Compound; Space group; Case; Functional; Remark; Result
Np2ZnSn2Hg2Cl14; P-1, triclinic; -; ML-hybrid DFT (HSE06); -; predicted Eg 2.09 eV
Au(110)/1L PbI2 junction; -; -; ML-r²SCAN+rVV10 with HSE06 band edges; this method failed a lab check; n-type Schottky barrier 0.14 eV
Co; Fm-3m; dilute Nb solute; ML-DFT (r2SCAN); -; heat of solution ΔH_sol from the pure element 0.07 eV
Cs2NbI2Br4; I4/mmm; -; ML-r²SCAN+rVV10; -; effective mass of a hole (m*h) 4.2 m_0
SrSnO3/KTaO3 on K0.5Ag0.5TaO3(001); -; -; an ML model of a dielectric-dependent hybrid with spin–orbit coupling; this method failed a lab check; conduction band step from SrSnO3 to KTaO3 -0.34 eV
amorphous Nb0.6Hf0.4O2.3 on 4H-SiC; -; -; ML-r²SCAN with hybrid band edges; "a learned potential made the glass; this method failed a lab check"; ΔEc (Nb0.6Hf0.4O2.3 minus 4H-SiC) -0.05 eV
CaCdAlAsS2; R3m, rhombohedral; (11-20) surface; ML-r²SCAN+rVV10; -; surface energy γ 0.73 J m⁻²
Hf0.81Si0.1Lu0.09O1.955 glass; -; -; ML-r²SCAN+rVV10; a learned potential made the glass; E-modulus 138 GPa
Nd2DyBi2RuO10; P-1; neutral O vacancy, O-rich; ML-DFT (r2SCAN); -; formation energy 2.77 eV
InP(110)/ZrZn2 interface; -; -; ML-r²SCAN with HSE06 band edges; this method failed a lab check; n-type Schottky barrier 0.22 eV
amorphous Sc1O1.09N0.27 on 4H-SiC; -; -; ML-r²SCAN with hybrid band edges; "a learned potential made the glass; this method failed a lab check"; ΔEc (Sc1O1.09N0.27 minus 4H-SiC) 0.17 eV
B1 TbTe(100) on a β-TeO3(10-11) substrate; -; -; ML-r²SCAN+rVV10; this method failed a lab check; interface separation energy 4.76 J m⁻²
scheelite-type HfGeO4(001) with a Rh(111) overlayer; -; -; ML-r²SCAN+rVV10 with HSE06 band edges; -; n-type Schottky barrier 2.33 eV
Fm-3m NbC(100) on Amm2 La4O4Se3(110); -; -; ML-r²SCAN+rVV10 with HSE06 band edges; this method failed a lab check; n-type Schottky barrier 0.60 eV
Ca2PtRhGa6; C2/m, monoclinic; -; ML-PBEsol+U; without LO-TO splitting; highest phonon wavenumber at q = 0 (without LO–TO splitting) 266 cm^-1
CuHg2ScTe4; Pmn2_1, orthorhombic; (0 1 0) surface, from the bulk band edges; ML-hybrid DFT (HSE06); -; ionization potential (IP) 5.49 eV
ZnAs2; I4_122, tetragonal; -; ML-HSEsol; -; predicted Eg 1.02 eV
CdZn2Al2; Immm, orthorhombic; -; ML-optB86b-vdW; -; predicted Eg 0.00 eV
Ce4PdO9; Fmmm, orthorhombic; -; ML-DFT (r2SCAN); -; effective mass of a hole (m*h) 3.5 m_0
C5H15B10IO2; P-1; -; ML-HSE06, on the structure from r²SCAN; -; electronic contribution to the relative permittivity at the HSE06 level 2.74
Be6In2Ga5Cu3Se2S14; P3, trigonal; -; ML-DFT (r2SCAN); -; predicted Eg 1.40 eV
KCuPaTe3; Cmcm; -; ML-r²SCAN+rVV10; -; electron effective mass 6.7 m_0
Si0.84Al0.16O1.92 glass; -; -; ML-hybrid DFT (HSE06); a learned potential made the glass; predicted bandgap with tail states 6.16 eV
I-42m Cu2CdSnTe4(101) on Pa-3 FeS2(100); -; -; ML-r²SCAN+rVV10 with HSE06 band edges; -; valence band step from FeS2 to Cu2CdSnTe4 1.31 eV